Compound, Method, Remark, Young's modulus [GPa]
amorphous P96N4 at 2.264 g/cm³, ML-r2SCAN+rVV10, a learned potential made the glass, 63
amorphous Fe₇₈Ta₁₀Co₅C₇, ML-DFT (r2SCAN), a learned potential made the glass; the modulus is about 15% above a fully relaxed glass's, 152
amorphous Si₃₂O₃₂H₃₆ (density 2.361 g/cm³), ML-r2SCAN+rVV10, a learned potential made the glass, 83
amorphous Co51Fe32Nb17, ML-DFT (r2SCAN), a learned potential made the glass; the modulus is about 15% above a fully relaxed glass's, 155
amorphous Hf60Al17Zr12Si11 oxide, ML-r2SCAN+rVV10, a learned potential made the glass, 140
amorphous Mo₃₅Al₂₆Ti₂₄Zr₁₅, ML-DFT (r2SCAN), a learned potential made the glass; the modulus is about 15% above a fully relaxed glass's, 124
amorphous (HfO₂)₀.₇₁₄(TiO₂)₀.₁₈₇(Lu₂O₃)₀.₀₆(Sc₂O₃)₀.₀₃₈, ML-r2SCAN+rVV10, a learned potential made the glass, 141
amorphous Se₇S₉₃, ML-r2SCAN+rVV10, a learned potential made the glass, 11
amorphous Fe₈₅Al₅Si₆P₄, ML-DFT (r2SCAN), a learned potential made the glass; the modulus is about 15% above a fully relaxed glass's, 146
amorphous C68H32 at 2.146 g/cm³, ML-r2SCAN+rVV10, a learned potential made the glass, 222
amorphous Si62Nb38 oxide, ML-r2SCAN+rVV10, a learned potential made the glass, 58
amorphous W28S26Si33Te13, ML-r2SCAN+rVV10, a learned potential made the glass, 66
amorphous Ta96Si4 oxide, ML-r2SCAN+rVV10, a learned potential made the glass, 91
amorphous (HfO₂)₀.₆₃₄(La₂O₃)₀.₂₂(SiO₂)₀.₀₉₈(BaO)₀.₀₄₉, ML-r2SCAN+rVV10, a learned potential made the glass, 102
amorphous Si₇₅C₂₅ (density 2.312 g/cm³), ML-r2SCAN+rVV10, a learned potential made the glass, 135
amorphous As₂₁Sb₂₁Se₅₈, ML-r2SCAN+rVV10, a learned potential made the glass, 17
amorphous Zr₇As₄Se₈₉, ML-r2SCAN+rVV10, a learned potential made the glass, 14
amorphous Ni65Ta19Ba16, ML-DFT (r2SCAN), a learned potential made the glass; the modulus is about 15% above a fully relaxed glass's, 57
amorphous Ti75Ca25, ML-DFT (r2SCAN), a learned potential made the glass; the modulus is about 15% above a fully relaxed glass's, 46
amorphous (Al₂O₃)₀.₄₅₅(SrO)₀.₅₀₇(Ta₂O₅)₀.₀₃₇, ML-r2SCAN+rVV10, a learned potential made the glass, 87
amorphous Mo₃Se₈₃S₁₄, ML-r2SCAN+rVV10, a learned potential made the glass, 12
amorphous (Bi₂O₃)₀.₃₈₃(ZrO₂)₀.₄₃₈(Ta₂O₅)₀.₁₈, ML-r2SCAN+rVV10, a learned potential made the glass, 73
amorphous Zn₀.₆₇Nb₀.₁₉Ca₀.₁₄O₀.₇₃₉N₀.₃₆₄, ML-r2SCAN+rVV10, a learned potential made the glass, 93
amorphous Ge₂₉As₁₈Se₂₁S₃₂, ML-r2SCAN+rVV10, a learned potential made the glass, 22